Surrogate-model predictions

Q: What does ML-estimated HSE06 give for Mn substituting for Hf paired with the Zr-on-Hf substitution at nearest-neighbour distance in monoclinic HfO2 (remark: shallow levels aren't counted)?
A: The -2/-3 charge-state transition energy above the VBM is 5.1 eV.